Rough figures, taken from calculations and perturbed at random

monoclinic HfO2, C on O's site next to C on O's site by approximate HSE06 (remark: a level of C_O–C_O may be missing) → binding energy (attraction positive) for C_O(+1) + C_O(+1) → C_O–C_O(+2) 6.32 eV
4H-SiC (space group P63mc), first-neighbour pair formed by one Cl atom in place of a host C atom and Ga occupying one Si site by approximate HSE06 → thermodynamic charge transition level (0/-1) from the valence band 2.39 eV
wurtzite GaN, substitutional calcium on the gallium sublattice next to cadmium replacing a gallium atom by approximate HSE06 → binding energy in the neutral charge state 0.65 eV
Si, Sn_Si bound to a nearest-neighbour Si vacancy in charge state -1, diamond-cubic, unpaired electrons: 1 by approximate r2SCAN → energy barrier for diffusion (excluding formation) (in all three dimensions) 1.32 eV
β-Si3N4 (space group P63/m), 1NN complex of the H_i defect with a single Mg atom replacing Si by approximate HSE06 → binding energy (positive if they attract) (Fermi level at the conduction band's bottom) -0.67 eV
hexagonal La2O3, one Sr atom in place of a host La atom next to Y on the La sublattice by approximate HSE06 → pair binding energy (Sr_La(-1) + Y_La(0) → Sr_La–Y_La(-1)) 0.44 eV
α-quartz SiO2, N on O's site next to interstitial Li by approximate HSE06 (remark: the host may rearrange around N_O–Li_i(-2); some electrons of N_O–Li_i(-2) may be the host's own; the host may rearrange around Li_i(-1)) → binding energy (positive if they attract) (Fermi level at the conduction band's bottom) 0.04 eV
sapphire (Al2O3), substitutional C on the O sublattice paired with a F atom occupying an O site by approximate HSE06 → ε(+3/+2) − E_V 3.33 eV
wurtzite AlN, interstitial Pt atoms with charge 0 by approximate HSE06 → hopping barrier for long-range diffusion (within the (0 0 1) plane) 1.05 eV
monoclinic ZrO2, V_Zr-H_i pair by approximate HSE06 (remark: the host may rearrange around v_Zr–H_i(0)) → 0/-3 transition level relative to the CBM (downward) 3.35 eV
alpha-quartz GeO2 (space group P3121), F_O substitution paired with Si at a Ge site by approximate HSE06 (remark: F_O–Si_Ge(-1) has rearranged away from the named sites) → charge-conserving binding energy for F_O(-1) + Si_Ge(0) → F_O–Si_Ge(-1) -0.84 eV
bixbyite In2O3, Zn_In-V_In pair by approximate HSE06 (remark: the host may rearrange around Zn_In–v_In(0)) → binding energy for all-neutral constituents 0.84 eV
zinc-blende BAs, nearest-neighbour pair of one C atom in place of a host As atom and C at a site normally held by As by approximate HSE06 → equilibrium binding energy at mid-gap -0.74 eV
HfSiO4 (space group I41/amd), complex of an Al_Si substitution and a B_Si substitution by approximate HSE06 (remark: the host may rearrange around Al_Si–B_Si(+1); Al_Si–B_Si can rearrange into a lower defect) → fixed-charge binding energy for Al_Si(0) + B_Si(+1) → Al_Si–B_Si(+1) 0.7 eV
monoclinic Ga2O3, Al on Ga's site next to Si on Ga's site by approximate HSE06 → binding energy of the complex formed via Al_Ga(0) + Si_Ga(+1) → Al_Ga–Si_Ga(+1) 0.41 eV
Cu2O (space group Pn-3m), vacant copper site paired with a missing oxygen atom by approximate HSE06 (remark: the host may rearrange around v_Cu(0)) → binding energy of the 0 complex 0.24 eV